Estimated by a model fitted to DFT

Fm-3m Al(100) on I4/mcm Ta2B(211); ML-estimated r2SCAN+rVV10; separation work 3.76 J m⁻²
film of cubic GaSb(110) on hexagonal AgAlO2(10-10); ML-estimated r2SCAN+rVV10; separation work 0.81 J m⁻²
film of hexagonal Re(10-11) on hexagonal Ti3Al(0001); ML-estimated r2SCAN+rVV10; separation work 5.76 J m⁻²
film of cubic Pd13Te3(100) on tetragonal BaTiO3(100); ML-estimated r2SCAN+rVV10 (remark: this method failed a lab check: work of separation); separation work 1.33 J m⁻²
Cr(110) in contact with KBr(001); ML-estimated r2SCAN+rVV10 (remark: this method failed a lab check: a work of adhesion's change between two substrates); ideal work of separation (W_sep) 0.33 J m⁻²
Fm-3m Fe3Al(100) on Pnma SrNbO3(010); ML-estimated r2SCAN+rVV10; separation work 3.67 J m⁻²
film of cubic Co2FeAl(111) on cubic K2O(111); ML-estimated r2SCAN+rVV10 (remark: this method failed a lab check: work of separation); separation work 0.49 J m⁻²
P63/mmc NiSb(10-10) on Cmcm InPO4(001); ML-estimated r2SCAN+rVV10 (remark: this method failed a lab check: work of separation); separation work 1.03 J m⁻²
Y(0001) in contact with 4H-type SiC(11−20); ML-estimated r2SCAN+rVV10 (remark: this method failed its lab check); ideal work of separation (W_sep) 3.34 J m⁻²
I4/mmm La2BiO2(101) on Fm-3m Co2FeAl(110); ML-estimated r2SCAN+rVV10; separation work 1.79 J m⁻²
film of tetragonal GeO2(110) on tetragonal BaTiO3(110); ML-estimated r2SCAN+rVV10; separation work 0.99 J m⁻²
film of cubic Rh(100) on tetragonal Mo3B2(100); ML-estimated r2SCAN+rVV10; separation work 5.41 J m⁻²